Estimates, from a fitted model

For each compound: ML-estimated thermal conductivity λ [W/(m K)]; ML-estimated Young's modulus E [GPa]; ML-estimated formation enthalpy [eV/atom]; ML-estimated bulk modulus K [GPa]; ML-estimated Debye temperature θ_D [K]
Tb0.9Nd0.1ScO3: 2.26, 230, -3.91, 180, 520
Hg3Se2F2: 0.475, 39, -0.89, 40.3, 140
Cd0.7Sr0.3F2: 1.90, 77, -2.96, 78, 320
CeCr4N12: 9.1, 220, -0.35, 156, 590
praseodymium dititanate: 1.76, 220, -3.62, 169, 500
tin ditelluride: 1.66, 37, -0.21, 29.0, 150
SrTm2Se4: 1.71, 75, -2.17, 59, 230
AlGa4S8: 1.79, 65, -1.09, 45.4, 320
RhPSe3 (R-3): 5.2, 49, -0.34, 35.0, 200
Sc0.08Al0.92N: 13.7, 280, -1.66, 195, 890
Ga2CuF8: 3.04, 78, -2.59, 41.9, 380
SnHg2Mo6Se9S7: 2.14, 66, -0.62, 53, 220
SrGa2SnS6: 0.99, 52, -1.13, 39.6, 260
PSe5 (Cmcm): 1.45, 20, -0.05, 13.3, 150
BaPm4MoO10: 1.26, 160, -3.34, 121, 400
BaLa2GeS6: 0.93, 67, -1.92, 54, 270